Rough figures, taken from calculations and perturbed at random.

Our approximate PBE0 estimate of the charge-state transition level (1-/1+) referenced to the VBM for interstitial H in HfZrO4 (Pc, an ordered alloy) is about 4.22 eV.
This section concerns a Be–Ti defect pair (Be_{Ga}–Ti_{Ga}) in β-Ga2O3 (No. 12), whose association energy (neutral defects, positive = bound) in approximate HSE06 is 3.16 eV.
For the interface of KNb0.5Sb0.5O3 with BaZr0.25Ti0.75O3 (substrate: KNb0.5Sb0.5O3(001)) (remark: this method failed a lab check: barrier for electrons), we find the approximate dielectric-dependent hybrid + SOC CBO (BaZr0.25Ti0.75O3 − KNb0.5Sb0.5O3) to be -0.73 eV.
For an In–vacancy defect pair (In_{Cd}–v_{Te}) in zincblende CdTe, the association energy (neutral defects, positive = bound) expected from approximate HSE06 is 0.65 eV.
With approximate r2SCAN, the bulk-to-interface segregation energy ΔE_seg (In0.25Ga0.75As bulk reference) for the Al-on-Ga or Al-on-In substitutional defect at the interface of In0.25Ga0.75As on (001) GaAs (1.56×10¹⁴ per cm²) is 0.01 eV.
We consider P-421c Pd4Se(100) on P-4m2 AlGaAs2(100) [zincblende (110)] (remark: this method failed a lab check: a barrier's change between two metals on one substrate), for which the approximate r2SCAN+rVV10 with HSE06 band edges n-SBH is about 1.01 eV.
